Predictions of a model fitted to DFT (not first-principles results)

[ML-r2SCAN] (La,Te)Ox-inserted amorphous SiO2/HfO2 (inserted cations: 50% La, 50% Te) (remark: a learned potential made the glass; this method failed a lab check; the HfO2 is largely crystalline): threshold shift = -0.625 V
[ML-r2SCAN] (Al,B)Ox-inserted amorphous SiO2/HfO2 (inserted cations: 75% Al, 25% B) (remark: a learned potential made the glass; this method failed a lab check; the HfO2 is largely crystalline): threshold shift = 0.136 V
[ML-r2SCAN] (Nb,Ta)Ox-inserted amorphous SiO2/HfO2 (inserted cations: 75% Nb, 25% Ta) (remark: a learned potential made the glass; this method failed a lab check; the HfO2 is largely crystalline): threshold shift = -0.232 V
[ML-r2SCAN] amorphous SiO2/HfO2 with an oxide layer of 75% Na and 25% Bi (remark: a learned potential made the glass; this method failed a lab check; the HfO2 is largely crystalline): threshold shift = -1.460 V